Calculated results with some random noise added

{"formula": "monoclinic HfO2", "case": "C_O-H_i pair", "xc": "approximate HSE06", "transition level above valence band (+1/-1) [eV]": 3.32}